- rhombohedral NaSbTe2 [R-3m]: ML-r²SCAN + spin-orbit coupling spin-splitting parameter α of the valence band 0.0000 eV Å